{"compound": "Co3 Mn1 O4", "space_group": "Pmn21, #31", "system": "(010) slab, from the bulk band edges", "method": "ML-r2SCAN+U", "ionization energy [eV]": 5.16}
{"compound": "ZnTe (001)/Sn interface", "method": "ML-r²SCAN", "interface energy per unit area [J m⁻²]": 0.41}
{"compound": "Mg2ZnP2", "space_group": "P3m1", "system": "In on Zn's site, in the growth that favours it most", "method": "ML-r2SCAN with HSE06 band edges", "remark": "further charges may be stable", "defect formation energy at mid-gap [eV]": 0.65}
{"compound": "amorphous As67Y24Ta9 oxide", "method": "an ML model of a learned potential", "ρ [g/cm3]": 4.37}